Surrogate-model predictions

ML-predicted r2SCAN+rVV10 predicts that tetragonal Ba<sub>3</sub>TiS<sub>5</sub>(001) on a cubic FeSi(100) substrate has a work of interfacial separation of 1 J m⁻².

ML-predicted r2SCAN+rVV10 gives cubic HoS(100) on a cubic LiGa(100) substrate a work of interfacial separation of 1.1 J m⁻².

ML-predicted r2SCAN+rVV10 gives orthorhombic CaZrO<sub>3</sub>(010) on an orthorhombic Sb<sub>2</sub>S<sub>3</sub>(100) substrate a work of interfacial separation of 0.6 J m⁻².

ML-predicted r2SCAN+rVV10 predicts that monoclinic InTaO<sub>4</sub>(010) on a rhombohedral NiTiO<sub>3</sub>(10-11) substrate has a work of interfacial separation of 1.3 J m⁻².

ML-predicted r2SCAN+rVV10 gives hexagonal MoC(11-20) on a tetragonal TaO<sub>2</sub>(110) substrate a work of interfacial separation of 2.1 J m⁻².

ML-predicted r2SCAN+rVV10 gives R-3m LiCoO2(0001) on I4/mmm Ca4Sb2O(001) a work of interfacial separation of 1.1 J m⁻².

ML-predicted r2SCAN+rVV10 predicts that cubic Na(110) on a trigonal Ti<sub>6</sub>O(10-10) substrate has a work of interfacial separation of 1.1 J m⁻².

ML-predicted r2SCAN+rVV10 gives tetragonal Hf<sub>2</sub>Si(101) on a tetragonal PbF<sub>4</sub>(001) substrate (remark: this method failed a lab check: work of separation) a work of interfacial separation of 7.7 J m⁻².